A fitted model's guesses

Formula  Symmetry  Theory  Estimated energy gap [eV]
manganese(II) hexacyanoruthenate(II)  #162  ML-r²SCAN  3.15
Hf$_4$TaN$_6$  #12  ML-r²SCAN  0.00
VMnSc  #107  ML-r²SCAN  0.00
YMn3BiW6O16  No. 12  ML-r2SCAN+rVV10  0.40